1. amorphous Sc0.9Y0.1O1.5 on monolayer MoS2: ML-r2SCAN with hybrid band edges (remark: a learned potential made the glass; this method failed a lab check) electron barrier height 2.9 eV
2. InAs/GaAs0.25Sb0.75 heterojunction on AlAs0.4375Sb0.5625(001): ML-HSE06 + SOC (remark: this method failed a lab check) VBO (first layer − the second layer) -0.4 eV
3. Br2CdF2K2 [I4/mmm], (001) slab: ML-r2SCAN ionisation energy 6.9 eV
4. Hf3RhSc3Si2 [Amm2]: ML-r2SCAN E_form -0.7 eV/atom
5. GaInLi2Se2Te2 [C2]: ML-r2SCAN+rVV10 E_form -0.9 eV/atom
6. monolayer PtS2 on NiAl(110): ML-r2SCAN+rVV10 with HSE06 band edges (remark: this method failed a lab check) n-SBH 1.2 eV
7. KBaCeTaO6 [F-43m]: ML-r2SCAN modulus of rigidity (G) 79 GPa
8. a-Mo51Si9B40: ML-r2SCAN (remark: a learned potential made the glass) dens. 8.0 g/cm3
9. AuB4Mo [Pbam]: ML-r2SCAN modulus of rigidity (G) 127 GPa
10. bilayer CuS2Cl: ML-r2SCAN+rVV10 (remark: this method failed a lab check) ideal work of separation 0.27 J/m2
11. cubic HfC(100)/rhombohedral InF3(10-14) Schottky contact: ML-r2SCAN+rVV10 with HSE06 band edges (remark: this method failed a lab check) n-SBH 1.1 eV
12. amorphous 83SiO2·13.5Al2O3·3.5La2O3: ML-r2SCAN (remark: a learned potential made the glass) form. energy -3.0 eV/atom
13. Zr2Rh on top of GaN(000-1): ML-r2SCAN with HSE06 band edges (remark: this method failed a lab check) n-SBH 0.7 eV
14. BaMg2Sb2 [P-3m1], interstitial H, in the growth that favours it most: ML-r2SCAN+rVV10 with HSE06 band edges (remark: further charges may be stable) E_form (EF at midgap) 1.5 eV
15. CoSnF6 [R-3], at 300 K: ML-r2SCAN+U isotope-pure lattice thermal conductivity (LTC) 5 W m-1 K-1
16. amorphous In19Ge9Se72: ML-r2SCAN+rVV10 (remark: a learned potential made the glass) Young's modulus of elasticity 22 GPa
17. Co2O7Sc2 [Fd-3m]: ML-r2SCAN+U (remark: without LO-TO splitting) highest Γ-point phonon frequency 726 cm⁻¹
18. CaYZr4 [P6/mmm]: ML-r2SCAN unscreened plasma frequency 2.7 eV
19. Al0.1875Ga0.8125N/In0.1875Al0.8125N heterojunction on AlN(0001): ML-HSE06 + SOC (remark: this method failed a lab check) VBO (first layer − the second layer) 0.1 eV
20. Ba4O10PtTi2 [Cmce]: ML-HSE06 estimated bandgap 3.7 eV
21. Rh(110)/monolayer phosphorene contact: ML-r2SCAN+rVV10 with HSE06 band edges (remark: this method failed a lab check) n-SBH 0.6 eV
22. ZnZr on amorphous Al2O3 with 4.5 O/nm² between them: ML-r2SCAN (remark: a learned potential made the glass) unrelaxed work of separation 3.0 J/m2
23. β-AlIn0.25Ga0.75O3/β-Al0.25In0.25Ga1.5O3 heterojunction on β-Al1.25In0.25Ga0.5O3(−201): an ML model of a dielectric-dependent hybrid + SOC (remark: this method failed a lab check) CBO (second layer − the first layer) -0.5 eV
24. GeHf2Ni9 [P4/mmm]: ML-r2SCAN estimated bandgap 0.0 eV
25. tetragonal Sr4As2O(001)/cubic C(100): ML-r2SCAN+rVV10 with HSE06 band edges VBO (film − the substrate) 0.7 eV
26. CaMgSr4 [P4/mmm]: ML-r2SCAN E_form 0.0 eV/atom
27. Sr5As2Te2 [Ima2]: ML-r2SCAN+rVV10 me* 0.3 m₀
28. crystalline RuBa on amorphous ZrO2 with 7 O/nm² between them: ML-r2SCAN (remark: a learned potential made the glass; this method failed a lab check) effective work function of the metal on the dielectric 3.5 eV
29. amorphous 47.1La2O3·29.4MgO·23.5SiO2: ML-r2SCAN (remark: a learned potential made the glass) form. energy -3.4 eV/atom
30. As3HfV2 [Cmcm], (010) slab: ML-r2SCAN r²SCAN ΔE_ads(F) -1.9 eV
31. La2OSc2Si2 [I4/mmm]: ML-r2SCAN modulus of rigidity (G) 54 GPa
32. orthorhombic TlAgTe(001)/cubic C(110): ML-r2SCAN+rVV10 with HSE06 band edges VBO (film − the substrate) 1.0 eV